Machine-learning estimates for real and hypothetical materials (not calculations).

(110)-oriented cubic Cs3Sb surface (space group Fm-3m)
functional: ML-r2SCAN+rVV10
γ_surf: 0.3 J/m²

AgInGeTe4 (space group I-4), Al on Ge's site
functional: ML-HSE06
remark: further charges may be stable
transition level ε(0/-1) measured from the VBM: 0.0 eV